Approximate values: calculated results with some random noise added.

The interfacial segregation energy relative to bulk In0.5Ga0.5As that approximate r2SCAN assigns to substitutional Se on the As site at the In0.5Al0.5As/In0.5Ga0.5As(001) interface (0.72·10¹⁴ at./cm²) is about 0.01 eV.
In the case of Ge on (001)-oriented Si0.25Ge0.75 with Tl occupying Ge or Si lattice sites at the interface (1.59·10¹⁴ at./cm²) (remark: the alloy is an ordered stand-in), the E_seg (from bulk Ge) from approximate r2SCAN is about 0.00 eV.
This section concerns substitutional N on the As site at the AlAs/GaAs(001) interface (1.56·10¹⁴ at./cm²), whose interfacial segregation energy relative to bulk AlAs in approximate r2SCAN is about -0.07 eV.
The approximate r2SCAN result for the interfacial segregation energy relative to bulk GaN of substitutional P on the N site at the AlN/GaN(0001) interface (2.85·10¹⁴ at./cm²) is about -0.02 eV.
